Estimates, from a fitted model

Columns: ML-estimated linear thermal expansivity [×10⁻⁶ K⁻¹]; ML-estimated ΔH_f [eV/atom]
Y2Se3 (diyttrium triselenide) is 10.0, -2.1
NaTmGeO4 is 9.0, -2.8
Na2Zn2CdPdF12 is 18.6, -2.4
Ta0.03Nb0.97 is 7.4, -0.04
CuI0.09Cl0.91 is 12.6, -0.67
Sc5Ni2 is 13.9, -0.33
Pb0.14Bi0.86 is 18.2, 0.00
RbGe2FeO6 (space group C2/c) is 9.5, -1.9
K0.92Rb0.08B5.67 is 10.2, -0.15
Ba11Sn3C8 is 15.9, -0.25
ReTe3 (space group Pm-3m) is 11.3, -0.06
Cr3Cu is 11.5, 0.12
YS2 (yttrium disulfide) is 13.0, -2.0
Ba3Bi4Ge3In6Se24 is 12.0, -0.75
Mn0.97Mg0.02Ca0.005F0.005SiO3 is 9.7, -2.8
BaTa3AsSe9 is 12.2, -1.0
Cl0.9Br0.1F3 is 40.9, -0.75
Ba0.9Sr0.1 is 20.5, -0.04
Nb2S3 (space group Pccn, orthorhombic) is 10.6, -1.3
KHo(WO4)2 is 10.3, -2.7
Ti0.92V0.08ZrF7 is 5.3, -3.8
Gd8Te is 12.8, -0.43
Sm7S6Cl9 is 17.3, -2.5
SrAg2SnF8 is 20.2, -2.6
Lu2Si0.1Sn1.9O7 is 8.9, -2.9
Ba3Mg0.99Mn0.01Ta2O9 is 8.7, -3.4
LiMoVO6 is 16.4, -2.2
Ni0.46S0.54As2 is 12.6, -0.26
Li2Si2Te5 is 17.1, -0.50
Dy6Si6Ni2O23 is 7.0, -3.3
Lu2InC is 10.0, -0.63
ZrBr4 is 29.2, -1.6